ML-r²SCAN predicts that Hf2 Pd3 Rh3 (space group R32) has a mean interband ε2 from 800 to 2500 nm of 31. ML-r²SCAN gives La2 Mg9 Sr4 Zn9 (space group P-62m) a mean interband ε2 from 800 to 2500 nm of 49. ML-r²SCAN gives Co7 Mg3 (space group C2/m) a mean interband ε2 from 800 to 2500 nm of 38. ML-r²SCAN gives Cu10 Sr1 Ta1 (space group Pmmm) a mean interband ε2 from 800 to 2500 nm of 47. ML-r²SCAN gives Cr1 Mn1 Ru4 (space group Amm2) a mean interband ε2 from 800 to 2500 nm of 72. ML-r²SCAN gives Sr2Mg2ZrSi2Pd11 (space group Pmmm) a mean interband ε2 from 800 to 2500 nm of 34. ML-r²SCAN predicts that Cu1 Mg2 O1 Sn1 Te1 (space group P3m1) has a mean interband ε2 from 800 to 2500 nm of 8. ML-r²SCAN gives Ba8Sc12Ga2Cu15Ge3 (space group P4/nmm) a mean interband ε2 from 800 to 2500 nm of 30. ML-r²SCAN gives Nb5 Ta4 Ti1 (space group P4/mmm) a mean interband ε2 from 800 to 2500 nm of 35. ML-r²SCAN gives La1 Ta1 Ti1 Zn2 (space group I-4m2) a mean interband ε2 from 800 to 2500 nm of 41. ML-r²SCAN predicts that In3 Ir1 (space group I-4) has a mean interband ε2 from 800 to 2500 nm of 30. ML-r²SCAN+rVV10 predicts that Al6Bi3As2Te (space group C2/m) has a mean interband ε2 from 800 to 2500 nm of 7. ML-r²SCAN gives Ca1 Fe4 Mg1 (space group F-43m) a mean interband ε2 from 800 to 2500 nm of 41. ML-r²SCAN predicts that ordered Mg1.5Zn4.5Ag (space group Immm) has a mean interband ε2 from 800 to 2500 nm of 60. ML-r²SCAN gives Al1 B4 C2 Sn1 (space group P-6m2) a mean interband ε2 from 800 to 2500 nm of 14. ML-r²SCAN gives As1 Co1 Li1 (space group P4/nmm) a mean interband ε2 from 800 to 2500 nm of 17. ML-r²SCAN gives La2Cr2C2N (space group C2/m) a mean interband ε2 from 800 to 2500 nm of 27. ML-r²SCAN predicts that B4 Ca7 La7 (space group P31m) has a mean interband ε2 from 800 to 2500 nm of 36. ML-r²SCAN gives Ag1 Ca1 Pd2 (space group I4/mmm) a mean interband ε2 from 800 to 2500 nm of 17. ML-r²SCAN gives Nb1 Pd6 Sn1 (space group P4/mmm) a mean interband ε2 from 800 to 2500 nm of 39. ML-r²SCAN predicts that Al1 Ni1 Sn2 (space group P-3m1) has a mean interband ε2 from 800 to 2500 nm of 36. ML-r²SCAN gives Ga5 In1 Pt1 (space group P4/mmm) a mean interband ε2 from 800 to 2500 nm of 77. ML-r²SCAN predicts that Al1 Hf5 Ni1 Os1 (space group P-62m) has a mean interband ε2 from 800 to 2500 nm of 38. ML-r²SCAN+rVV10 gives Ga9 Pt2 Y3 (space group Immm) a mean interband ε2 from 800 to 2500 nm of 33. ML-r²SCAN predicts that Ag5 La1 Sc4 (space group P4/mmm) has a mean interband ε2 from 800 to 2500 nm of 26. ML-r²SCAN predicts that Co1 Ta1 V2 (space group P42/mmc) has a mean interband ε2 from 800 to 2500 nm of 69. ML-r²SCAN gives Al1 Co1 V2 (space group I4/mmm) a mean interband ε2 from 800 to 2500 nm of 38. ML-r²SCAN gives Al1 Mg1 Sc4 Zn2 (space group C2/m) a mean interband ε2 from 800 to 2500 nm of 25. ML-r²SCAN gives Lu2Ti6MnGe8 (space group P63mc) a mean interband ε2 from 800 to 2500 nm of 33. ML-r²SCAN gives Nb8 Ni1 Pd8 Ti1 (space group I4/mmm) a mean interband ε2 from 800 to 2500 nm of 58. ML-r²SCAN gives Er6 Mn1 Pd1 Sr2 (space group Fm-3m) a mean interband ε2 from 800 to 2500 nm of 30. ML-r²SCAN predicts that Pd1 Rh2 Ta1 Zn3 Zr2 (space group Amm2) has a mean interband ε2 from 800 to 2500 nm of 42.